Machine-learning estimates, not calculations

ML-estimated r2SCAN+rVV10 run on Gd2Ti2O7(100) (Fd-3m) covered by Co2Si(100) (Pnma) (remark: this method failed a lab check: work of separation) finished: W_sep = 1.5 J m-2
ML-estimated r2SCAN+rVV10 run on NaI(100) (Fm-3m) covered by SrHg(100) (Pm-3m) (remark: this method failed a lab check: work of separation) finished: W_sep = 0.35 J m-2
ML-estimated r2SCAN+rVV10 run on NiAl(110)/Al2SiO5(101) (andalusite structure) interface (remark: this method failed a lab check: a work of adhesion's change between two substrates) finished: W_sep = 0.86 J m-2
ML-estimated r2SCAN+rVV10 run on Nb6C5(11-1) (C2/m) covered by CoSn2(110) (I4/mcm) finished: W_sep = 2.74 J m-2
ML-estimated r2SCAN+rVV10 run on F-43m CdS(100) on Fm-3m CaSe(100) finished: W_sep = 0.86 J m-2
ML-estimated r2SCAN+rVV10 run on TiN(001) on AlN(11−20) (wurtzite structure) (remark: this method failed its lab check) finished: W_sep = 1.43 J m-2
ML-estimated r2SCAN+rVV10 run on Cmcm YSi(001) on Pnma LaGaO3(100) (remark: this method failed a lab check: work of separation) finished: W_sep = 1.48 J m-2
ML-estimated r2SCAN+rVV10 run on Ta2Ni(110) (I4/mcm) covered by NbIr(101) (P4/mmm) finished: W_sep = 5.24 J m-2
ML-estimated r2SCAN+rVV10 run on RbDyS2(0001) (R-3m) covered by SrSi6N8(010) (Imm2) finished: W_sep = 0.27 J m-2
ML-estimated r2SCAN+rVV10 run on Au(100) (Fm-3m) covered by Ti3Al(0001) (P6_3/mmc) finished: W_sep = 3.97 J m-2
ML-estimated r2SCAN+rVV10 run on W(110)/LaInO3(010) (orthorhombic perovskite structure) interface (remark: this method failed a lab check: a work of adhesion's change between two substrates) finished: W_sep = 2.87 J m-2
ML-estimated r2SCAN+rVV10 run on Ti(0001)/Li-ended LiAlO2(101) (γ-LiAlO2 structure) interface (remark: this method failed a lab check: a work of adhesion's change between two substrates) finished: W_sep = 1.35 J m-2
ML-estimated r2SCAN+rVV10 run on Y3GaO6(110) (Cmc2_1) covered by BaI2(101) (Pnma) finished: W_sep = 0.91 J m-2
ML-estimated r2SCAN+rVV10 run on K2PdCl4(001) (P4/mmm) covered by RbCaF3(100) (Pm-3m) finished: W_sep = 0.47 J m-2
ML-estimated r2SCAN+rVV10 run on Fm-3m Co(100) on Pna21 MgSiN2(100) (remark: this method failed a lab check: work of separation) finished: W_sep = 2.33 J m-2
ML-estimated r2SCAN+rVV10 run on Fm-3m Pt(100) on Pbam Y4C5(010) finished: W_sep = 4.3 J m-2
ML-estimated r2SCAN+rVV10 run on ThCl4(101) (I4_1/amd) covered by KTbS2(0001) (R-3m) finished: W_sep = 0.24 J m-2
ML-estimated r2SCAN+rVV10 run on MgAl2C2(0001) (P-3m1) covered by NbGe2(0001) (P6_222) (remark: this method failed a lab check: work of separation) finished: W_sep = 1.75 J m-2
ML-estimated r2SCAN+rVV10 run on AgMg(110)/MoSi2(110) (molybdenum disilicide structure) interface (remark: this method has passed no lab check, and failed one on pairs that react) finished: W_sep = 2.2 J m-2
ML-estimated r2SCAN+rVV10 run on NbSe2(0001) (P6_3/mmc) covered by TaS2(0001) (P6_3/mmc) finished: W_sep = 0.38 J m-2
ML-estimated r2SCAN+rVV10 run on Au(001)/GeO2(0001) (quartz structure) interface (remark: this method failed a lab check: a work of adhesion's change between two substrates) finished: W_sep = 0.43 J m-2
ML-estimated r2SCAN+rVV10 run on SrTe(100) (Fm-3m) covered by Fe2B(001) (I4/mcm) (remark: this method failed a lab check: work of separation) finished: W_sep = 1.27 J m-2
ML-estimated r2SCAN+rVV10 run on Ca3WO6(10-1) (P2_1/c) covered by NaCl(110) (Fm-3m) finished: W_sep = 1.09 J m-2
ML-estimated r2SCAN+rVV10 run on ErSb(100) (Fm-3m) covered by CuAl(11-2) (C2/m) finished: W_sep = 1.49 J m-2